Calculated results with some random noise added

Q: What does approximate HSE06 give for a H atom at an interstitial site beside a missing Zr atom in baddeleyite (ZrO2) (remark: v_Zr can rearrange into a lower defect)?
A: The binding energy (positive if they attract) (Fermi level at the conduction band's bottom) is -0.18 eV.

Task: estimate the approximate HSE06 result for a complex of La substituting for Ca and interstitial H at nearest-neighbour separation in fluorite CaF2.
Answer: binding energy of the pair in charge state 0 0.8 eV

Task: estimate the approximate HSE06 result for F in place of one O atom paired with substitutional N on the O sublattice in rutile GeO2.
Answer: binding energy in the neutral charge state 2.63 eV

Task: estimate the approximate HSE06 result for the Mg_Hf-Si_Hf complex in HfZrO4 (Pc) (an ordered alloy).
Answer: binding energy (positive if they attract) (Mg_Hf(-2) + Si_Hf(0) → Mg_Hf–Si_Hf(-2)) 0.37 eV

Task: estimate the approximate HSE06 result for a complex of a F_O substitution and Ge at a La site in hexagonal La2O3 (remark: the host may rearrange around F_O–Ge_La(-2)).
Answer: transition level above valence band (-2/-4) 4.44 eV

Task: estimate the approximate HSE06 result for one Al atom in place of a host Si atom paired with the Si vacancy at nearest-neighbour distance in 3C-SiC (remark: Al_Si–v_Si can rearrange into a lower defect; v_Si can rearrange into a lower defect).
Answer: stabilization energy of the pair in Al_Si(-1) + v_Si(-1) → Al_Si–v_Si(-2) -1.09 eV

Q: What does approximate HSE06 give for the Ti_Mo-V_Mo pair in 2H-MoS2 (P63/mmc) (remark: Ti_Mo–v_Mo(-3) may not be converged)?
A: The thermodynamic charge transition level (-2/-3) from the valence band is 1.11 eV.

Q: What does approximate r2SCAN give for Si on the Ge site paired with a Ge vacancy carrying total charge -2 in Ge (diamond-cubic, unpaired electrons: 2) (remark: The lowest form has the vacancy as far from the guest as the definition allows, so they may repel, and be kept together only by the definition; At the lowest form or the saddle a carrier is only weakly bound, and spreads over much of the supercell; If the spin changes on the way, to 0 unpaired electrons, the barrier in r2SCAN could be as low as 0.39 eV; If the spin changes on the way, to 0 unpaired electrons, the barrier in HSE06 could be as low as 0.41 eV)?
A: The activation energy for migration (in all three dimensions) is 0.71 eV.

Q: What does approximate DFT-HSE06 give for vanadium migration by the interstitial mechanism in Al2O3 (R-3c) (corundum, charge +2, unpaired electrons: 3)?
A: The migration barrier E_m in the [0 0 1] direction is 3.96 eV.

Q: What does approximate HSE06 give for P in place of one Si atom next to an extra, interstitial H atom in orthorhombic Si2N2O (remark: some electrons of P_Si–H_i(-4) may be the host's own; P_Si–H_i(-4) may not be converged; the host may rearrange around P_Si–H_i(-4))?
A: The ε(-2/-4) measured down from the conduction band edge is 1 eV.

Q: What does approximate HSE06 give for Ca on Ga's site next to Zn on Ga's site in β-Ga2O3?
A: The binding energy (positive if they attract) (Fermi level at the conduction band's bottom) is -0.56 eV.

Q: What does approximate r2SCAN give for mobile interstitial Ga [+1] in bixbyite Sc2O3?
A: The energy barrier for diffusion (excluding formation) (in all three dimensions) is 0.75 eV.

Task: estimate the approximate HSE06 result for the V_Zr-H_i pair in zircon, ZrSiO4 (remark: v_Zr(-4) may not be converged).
Answer: binding energy of the complex formed via v_Zr(-4) + H_i(+1) → v_Zr–H_i(-3) 2.8 eV

Task: estimate the approximate r2SCAN result for interstitial H atoms [+1] in HfSiO4 (I41/amd) (zircon-type).
Answer: long-range migration barrier (along [0 0 1]) 1.02 eV

Q: What does approximate HSE06 give for a nearest-neighbor pair of tellurium at a silicon site and an aluminum atom occupying a silicon site in silicon?
A: The binding energy at E_F = mid-gap is 1.18 eV.

Q: What does approximate HSE06 give for Ag on Zn's site next to Mg on Zn's site in wurtzite ZnO?
A: The binding energy (attraction positive) for Ag_Zn(-1) + Mg_Zn(0) → Ag_Zn–Mg_Zn(-1) is 0.35 eV.